## B2GeS3 [C2/m]
ML-r²SCAN results
electron polaron mass: 0.52 m_e

## CaAgCdO3 [P-1]
ML-r²SCAN results
electron polaron mass: 1.73 m_e

## Ca2Sb2S2Se3 [P-6m2]
ML-r²SCAN results
electron polaron mass: 0.366 m_e

## γ-barium metaphosphate
ML-r²SCAN results
electron polaron mass: 1.08 m_e

## Y8Te3Se8S [P4122]
ML-r²SCAN results
electron polaron mass: 0.68 m_e

## Li3TaSe2S2 [Cmm2]
ML-r²SCAN+rVV10 and r²SCAN results
electron polaron mass: 2.04 m_e

## cadmium polonide [Pnnm]
ML-r²SCAN results
electron polaron mass: 0.046 m_e

## Ra2ZnPN [P21/m]
ML-r²SCAN+rVV10 and r²SCAN results
electron polaron mass: 1.01 m_e

## MgSrS2 [Pmc21]
ML-r²SCAN results
electron polaron mass: 0.75 m_e

## strontium metaphosphate [P21/c]
ML-r²SCAN results
electron polaron mass: 0.98 m_e

## Ga2SiSe [I-42d]
ML-r²SCAN results
electron polaron mass: 0.260 m_e

## lanthanum scandium titanium oxide LaScTiO5 [P1]
ML-r²SCAN results
electron polaron mass: 6.5 m_e

## cadmium aluminum tantalum oxide CdAlTaO5 [C2/c]
ML-r²SCAN results
electron polaron mass: 0.84 m_e

## barium strontium calcium phosphide BaSrCaP2 [Cmc21]
ML-r²SCAN+rVV10 and r²SCAN results
electron polaron mass: 0.60 m_e

## Rb2TeSe2S [Cc]
ML-r²SCAN+rVV10 and r²SCAN results
electron polaron mass: 1.07 m_e

## LiAl2PS2 [I-4m2]
ML-r²SCAN results
electron polaron mass: 0.48 m_e

## BeInAsTe [P3m1]
ML-r²SCAN+rVV10 and r²SCAN results
electron polaron mass: 0.126 m_e

## Lu2Bi6O7F22 [P1]
ML-r²SCAN results
electron polaron mass: 4.00 m_e

## Na2Nb2Si3O12 [C2/c]
ML-r²SCAN results
electron polaron mass: 7.9 m_e

## Ba2Nb2O7 [Cmc21]
ML-r²SCAN results
electron polaron mass: 4.7 m_e

## CaGaAlS4 [P4/nbm]
ML-r²SCAN+rVV10 and r²SCAN results
electron polaron mass: 0.55 m_e

## zinc mercury telluride ZnHgTe2 [Pna21]
ML-r²SCAN results
electron polaron mass: 0.062 m_e

## Mg2Ga2Te2Se3 [P-3m1]
ML-r²SCAN+rVV10 and r²SCAN results
electron polaron mass: 0.245 m_e

## yttrium indium sulfide Y3InS6 [Pnnm]
ML-r²SCAN results
electron polaron mass: 0.86 m_e